formula, space group, functional, remark, result
Tl solute in Ti at 400 K, -, ML-r²SCAN, -, ΔG_seg at grain boundaries -0.35 eV
CoAs3, Im-3, ML-r²SCAN, -, G-modulus 95 GPa
Pb3Au gate on amorphous Al2O3, -, ML-r²SCAN, a learned potential made the glass, work per unit area to separate the interface without relaxation 0.27 J m-2
SrAlGe3, Pnma, ML-HSE06+D3, -, estimated energy band gap 0.00 eV
Au solute in Cu at 800 K, -, ML-r²SCAN, -, ΔG_seg at grain boundaries -0.32 eV
film of Cu2O(111) on MgTa2O6(101), -, ML-r2SCAN+rVV10 with HSE06 band edges, -, Ev(Cu2O) - Ev(MgTa2O6) 2.57 eV
LiVCo2, Fm-3m, ML-r²SCAN, -, bulk modulus K 130 GPa
stack of two SrHI monolayers, -, ML-r2SCAN+rVV10, this method failed a lab check, interlayer separation energy 0.251 J m-2